These calculated values have been blurred a little, so none is exact

With approximate HSE06, we obtain for F<sub>O</sub>–V<sub>Hf</sub> in monoclinic HfO<sub>2</sub> in P2<sub>1</sub>/c (remark: the host may rearrange around F_O–v_Hf(0); the host may rearrange around v_Hf(0)) a binding energy (positive if they attract) (between neutral defects) of 4.7 eV.
With approximate HSE06, we obtain for C<sub>N</sub>–Mg<sub>Al</sub> in 2H-AlN (remark: C_N–Mg_Al(+4) can rearrange into a lower defect; C_N–Mg_Al(+4) may not be converged; C_N(+4) may not be converged) a binding energy (positive if they attract) (C_N(+4) + Mg_Al(0) → C_N–Mg_Al(+4)) of 2.85 eV.
With approximate HSE06, we obtain for N<sub>C</sub>–Si<sub>C</sub> in cubic diamond (C) a binding energy (positive if they attract) (between neutral defects) of 1.73 eV.
Calculations on Si<sub>Ga</sub>–V<sub>O</sub> in InGaZnO<sub>4</sub> in P2/m (modeled as an ordered alloy) with approximate HSE06 yield a binding energy (positive if they attract) (Fermi level at mid-gap) of -0.17 eV.
With approximate HSE06, we obtain for Si<sub>Al</sub>–Ti<sub>Al</sub> in alpha-Al<sub>2</sub>O<sub>3</sub> a transition level above valence band (-2/-3) of 7.65 eV.
With approximate HSE06, we obtain for P<sub>Si</sub>–V<sub>Si</sub> in α-quartz SiO<sub>2</sub> in P3<sub>2</sub>21 (remark: P_Si–v_Si(-3) may not be converged; v_Si(-4) may not be converged) a binding energy (positive if they attract) (P_Si(+1) + v_Si(-4) → P_Si–v_Si(-3)) of 3.97 eV.
Calculations on Ca<sub>Ga</sub>–F<sub>O</sub> in β-Ga<sub>2</sub>O<sub>3</sub> with approximate HSE06 yield a binding energy (positive if they attract) (Ca_Ga(0) + F_O(+1) → Ca_Ga–F_O(+1)) of 0.05 eV.
Calculations on diffusion of interstitial S in zinc-blende BN (q = 0) with approximate r²SCAN yield a migration barrier (in all three dimensions) of 4.75 eV.
Calculations on C on Si's site next to interstitial Cr in diamond cubic Si in Fd-3m with approximate HSE06 yield a binding energy (positive if they attract) (between neutral defects) of 0.58 eV.
Calculations on Ge<sub>La</sub>–O<sub>i</sub> in A-La<sub>2</sub>O<sub>3</sub> with approximate HSE06 yield a binding energy (positive if they attract) (Ge_La(+1) + O_i(+1) → Ge_La–O_i(+2)) of 0.45 eV.
With approximate HSE06, we obtain for diffusion of interstitial N in zinc-blende ZnSe (q = 0, unpaired electrons: 1) a migration barrier (in all three dimensions) of 1.45 eV.
With approximate HSE06, we obtain for Ge<sub>Si</sub>–V<sub>Si</sub> in 4H-SiC (remark: Ge_Si–v_Si(-4) may not be converged; Ge_Si–v_Si can rearrange into a lower defect; at or just beyond a band edge in HSE06) a transition level above valence band (-3/-4) of 3.19 eV.
Calculations on Si<sub>As</sub>–Si<sub>Ga</sub> in zinc-blende GaAs with approximate HSE06 yield a binding energy (positive if they attract) (Fermi level at mid-gap) of 0.62 eV.
With approximate HSE06, we obtain for diffusion of interstitial Hf in monoclinic ZrO<sub>2</sub> (q = +4) a migration barrier (along [1 0 0]) of 2.44 eV.
Calculations on diffusion of interstitial Ti in bixbyite Y<sub>2</sub>O<sub>3</sub> (q = +2, unpaired electrons: 2) with approximate r²SCAN yield a migration barrier (in all three dimensions) of 2.42 eV.
With approximate HSE06, we obtain for diffusion of interstitial Na in zircon-type ZrSiO<sub>4</sub> (q = +1) a migration barrier (along [0 0 1]) of 0.11 eV.
Calculations on N<sub>O</sub>–Sb<sub>Sn</sub> in rutile SnO<sub>2</sub> in P4<sub>2</sub>/mnm with approximate HSE06 yield a binding energy (positive if they attract) (Fermi level at the conduction band's bottom) of 1.05 eV.
With approximate HSE06, we obtain for B on Si's site next to La on Hf's site in HfSiO4 in I41/amd a binding energy (positive if they attract) (between neutral defects) of 1.82 eV.
Calculations on interstitial O in HfZrO4 in Pc (an ordered alloy) with approximate HSE06 yield a transition level above valence band (0/-2) of 2.49 eV.